Estimates, from a fitted model

Figure 3. Structure of Rb5LaAu2Br14, whose ML-estimated melting temperature T_m is 935 K.
Figure 3. Structure of Eu3Tl2F11, whose ML-estimated melting temperature T_m is 1061 K.
Figure 3. Structure of NbPd4, whose ML-estimated melting temperature T_m is 1927 K.
Figure 3. Structure of Nd12MgTe9Br20, whose ML-estimated melting temperature T_m is 1571 K.
Figure 3. Structure of Cs8PbO6, whose ML-estimated melting temperature T_m is 970 K.
Figure 3. Structure of Ca5SrO6, whose ML-estimated melting temperature T_m is 2793 K.
Figure 3. Structure of Na2H5F7, whose ML-estimated melting temperature T_m is 346 K.